ML estimates for real and hypothetical materials (not first-principles results)

monoclinic SnSe2S6 (C2/m), (100)-oriented surface, from the bulk band edges
functional: ML-hybrid DFT (HSE06)
VBM depth below vacuum: 6.37 eV

hexagonal Ca3BN3 (P63/mmc), (10-11)-oriented surface, from the bulk band edges
functional: ML-DFT (r2SCAN)
VBM depth below vacuum: 2.45 eV

orthorhombic NiSO3 (Pnma), (110)-oriented surface, from the bulk band edges
functional: ML-r2SCAN+U
VBM depth below vacuum: 7.35 eV

orthorhombic HgCdO2 (Pmn21), (110)-oriented surface, from the bulk band edges
functional: ML-r2SCAN+rVV10
VBM depth below vacuum: 5.63 eV

orthorhombic La9V2In3O26 (Cmcm), (110)-oriented surface, from the bulk band edges
functional: ML-DFT (r2SCAN)
VBM depth below vacuum: 5.18 eV

tetragonal Sr2TiO4 (P4322), (110)-oriented surface, from the bulk band edges
functional: ML-hybrid DFT (HSE06)
VBM depth below vacuum: 5.60 eV

triclinic C15H13ClO5 (P-1), (101)-oriented surface, from the bulk band edges
functional: ML-hybrid DFT (HSE06)
VBM depth below vacuum: 6.25 eV

orthorhombic CuGaHfSe3 (Cmcm), (021)-oriented surface, from the bulk band edges
functional: ML-DFT (r2SCAN)
VBM depth below vacuum: 4.90 eV

trigonal GdFeAg3As3O9 (P3), (0001)-oriented surface, from the bulk band edges
functional: ML-r2SCAN+U
VBM depth below vacuum: 5.37 eV

orthorhombic ThV4O12 (Pbcn), (010)-oriented surface, from the bulk band edges
functional: ML-hybrid DFT (HSE06)
VBM depth below vacuum: 10.07 eV

monoclinic CoSi3P3 (P21), (102)-oriented surface, from the bulk band edges
functional: ML-DFT (r2SCAN)
VBM depth below vacuum: 5.73 eV

monoclinic Rb2BaZn2S4 (C2/c), (100)-oriented surface, from the bulk band edges
functional: ML-hybrid DFT (HSE06)
VBM depth below vacuum: 4.37 eV